Properties predicted by machine learning for materials that may not exist (not simulated directly).

ML-r²SCAN shifted to the HSE06 gap run on Yb(AsH4)2 in Fddd finished: birefringence at 589 nm = 0.198
ML-r²SCAN+rVV10 shifted to the HSE06 gap run on ceric molybdate in C2/m, #12 finished: birefringence at 589 nm = 0.133
ML-r²SCAN+U shifted to the HSE06 gap run on O9Sb3Sc2Ta in C222, #21 finished: birefringence at 589 nm = 0.42
ML-r²SCAN+rVV10 shifted to the HSE06 gap run on C10H13CrBr2O4 in P2_1, #4 finished: birefringence at 589 nm = 0.102
ML-r²SCAN shifted to the HSE06 gap run on potassium biselenite in P2_12_12_1, #19 finished: birefringence at 589 nm = 0.087
ML-r²SCAN+U shifted to the HSE06 gap run on CoF6Rb2Zn in P2_1/c, #14 finished: birefringence at 589 nm = 0.0016
ML-r²SCAN+rVV10 shifted to the HSE06 gap run on GdKSe2 in R-3m, #166 finished: birefringence at 589 nm = 0.190
ML-r²SCAN+rVV10 shifted to the HSE06 gap run on C24H22ClNO3 in P1 finished: birefringence at 589 nm = 0.29
ML-r²SCAN shifted to the HSE06 gap run on KLaO2 in R-3m, #166 finished: birefringence at 589 nm = 0.104
ML-r²SCAN+U shifted to the HSE06 gap run on CFInO3 in P-62c, #190 finished: birefringence at 589 nm = 0.146
ML-r²SCAN+U shifted to the HSE06 gap run on As6Cu2Fe5O24 in P-1, #2 finished: birefringence at 589 nm = 0.142
an ML model of an independent-particle absorption spectrum (r²SCAN, shifted to HSE06's gap) run on CaN4NbYZn in I-4, #82 finished: birefringence at 589 nm = 0.100
ML-r²SCAN+rVV10 shifted to the HSE06 gap run on Al2TeSe4 in I4/m finished: birefringence at 589 nm = 1.05
ML-r²SCAN+rVV10 shifted to the HSE06 gap run on C16H13ClFN3O2Se in P-1 finished: birefringence at 589 nm = 0.57
ML-r²SCAN shifted to the HSE06 gap run on NaAlCr2O8 in C2/m finished: birefringence at 589 nm = 0.083
ML-r²SCAN shifted to the HSE06 gap run on sodium holmium tetrafluoride in I4_1/a, #88 finished: birefringence at 589 nm = 0.0077
ML-r²SCAN+rVV10 shifted to the HSE06 gap run on Cd2H28C23S3O7 in P2_1/m, #11 finished: birefringence at 589 nm = 0.26
ML-r²SCAN shifted to the HSE06 gap run on Ac2O6U in Immm, #71 finished: birefringence at 589 nm = 0.034
ML-r²SCAN+U shifted to the HSE06 gap run on CrF10NiSn2Sr in P1, #1 finished: birefringence at 589 nm = 0.058
ML-r²SCAN+rVV10 shifted to the HSE06 gap run on LiPbRbSe2 in P4/nbm, #125 finished: birefringence at 589 nm = 0.39
ML-r²SCAN shifted to the HSE06 gap run on N5ORb5Ti3 in Ima2, #46 finished: birefringence at 589 nm = 0.212
ML-r²SCAN+rVV10 shifted to the HSE06 gap run on C4H10N4O2 in P-1 finished: birefringence at 589 nm = 0.232
ML-r²SCAN shifted to the HSE06 gap run on RbNaTeO4 in I-4 finished: birefringence at 589 nm = 0.0123
ML-r²SCAN+rVV10 shifted to the HSE06 gap run on In2MgO6Sn in Pcca, #54 finished: birefringence at 589 nm = 0.031
ML-r²SCAN shifted to the HSE06 gap run on LaNaO8Te2 in P-3m1, #164 finished: birefringence at 589 nm = 0.053
ML-r²SCAN shifted to the HSE06 gap run on K16Te4At7Cl in I4/mmm finished: birefringence at 589 nm = 0.0060
ML-r²SCAN+rVV10 shifted to the HSE06 gap run on AsGaPb2Se6 in P2, #3 finished: birefringence at 589 nm = 0.53
ML-r²SCAN+U+rVV10 shifted to the HSE06 gap run on Br5FrMnRb2 in I4/mcm, #140 finished: birefringence at 589 nm = 0.0112
ML-r²SCAN shifted to the HSE06 gap run on AgCl4Na3 in Pmn2_1, #31 finished: birefringence at 589 nm = 0.0106
ML-r²SCAN+rVV10 shifted to the HSE06 gap run on TlPoI in Pmmn finished: birefringence at 589 nm = 1.46
ML-r²SCAN+U shifted to the HSE06 gap run on ZrFe2PbO6 in Pmm2 finished: birefringence at 589 nm = 0.040
ML-r²SCAN shifted to the HSE06 gap with spin–orbit coupling run on VO2F in Cmcm finished: birefringence at 589 nm = 0.43